Source of all values: a machine-learned model estimating the named method's output, not calculations or measurements. Some random noise has been added.

For the Pd(111)/rutile-type IrO2(110) boundary decorated with F impurities at 1.3e15 cm⁻² (remark: this method has passed no lab check, and failed one on pairs that react), the ML-estimated r2SCAN+rVV10 impurity-modified work of separation is 1.94 J/m².
The relaxed work of separation (cost per unit area of detaching the film, with the impurity on the more favourable face) obtained with ML-estimated r2SCAN for the interface between Sn(100) and YF3(010) (β-YF3 structure) containing H at an areal density of 9.9 nm^-2 (remark: not checked against measurements) is 0.08 J/m².
For the relaxed work of adhesion of the Ni(111)/corundum-type Ga2O3(0001) junction incorporating B at 0.31 monolayer coverage (remark: not checked against measurements), ML-estimated r2SCAN yields 3.3 J/m2.
The value we adopt for the ML-estimated r2SCAN relaxed separation energy per unit area of Sb(0001) in contact with calcium hexaboride-type YB6(111) across an interface containing 9.5 atoms of F per square nanometre (remark: not checked against measurements) is 0.06 J/m².
For a system consisting of the Co(0001)/TaN-ended Ta2N(-12-11) (ε-Fe2N structure) interface after the addition of 4.9e14 O atoms per square centimetre (remark: this method has passed no lab check, and failed one on pairs that react), the ML-estimated r2SCAN+rVV10 relaxed separation work is about 2.4 J/m².
System: the interface between Pt(111) and PtCoO2(01-12) (delafossite structure) containing Cl at 3.9 atoms per nm² (remark: not checked against measurements); functional: ML-estimated r2SCAN; relaxed separation energy per unit area: 0.59 J/m².
Evaluating the relaxed adhesion energy (work per area to split the interface, minimized over which surface keeps the impurity) for Mo(110) in contact with X1 oxyorthosilicate-type La2SiO5(-101) across an interface containing P at 6.2 atoms per nm² (remark: not checked against measurements) with ML-estimated r2SCAN gives 0.4 J/m².
Using ML-estimated r2SCAN, we find that the relaxed separation energy per unit area for CuZn(110) on FeSi-type CoSi(110) with F impurities at 9.2e14 cm⁻² between them (remark: not checked against measurements) is 0.1 J/m².
The ML-estimated r2SCAN prediction for the relaxed separation work of a film of Cu(001) on VN(110) (rock salt structure) with Mn at an areal density of 12.0 nm^-2 at the interface (remark: not checked against measurements) is about 3.1 J/m².
Modelling the Sn(100)/Ti-ended Mn5Si3-type Ti5Si3(0001) junction incorporating B at 0.88 monolayer coverage (remark: this method has passed no lab check, and failed one on pairs that react) with ML-estimated r2SCAN+rVV10, one finds that the separation energy per unit area (after relaxation, impurity kept on the side that minimizes the energy) is 1.6 J/m2.
At the ML-estimated r2SCAN+rVV10 level, the relaxed work of separation (cost per unit area of detaching the film, with the impurity on the more favourable face) for the Ag(111)/MgAl2O4(001) (spinel structure) junction incorporating 1.06 ML of O (remark: this method failed a lab check: a work of adhesion's change between two substrates) is 0.7 J/m².
What does ML-estimated r2SCAN+rVV10 give for the film-substrate work of separation (including relaxation, with the impurity remaining on the surface where it is more stable) of Al(001) bonded to rock salt-type HfC(110) with B at an areal density of 8.8 nm^-2 in between (remark: this method has passed no lab check, and failed one on pairs that react)? about 2.0 J/m².
Next is Al-ended Ti2AlN(0001) (211 MAX structure) covered first with a sheet density of 9.3e14 B atoms per cm² and then with Cd(0001) (remark: not checked against measurements), where ML-estimated r2SCAN puts the interfacial work of separation (both surfaces relaxed, impurity retained by the one that binds it more strongly) at 0.16 J/m².
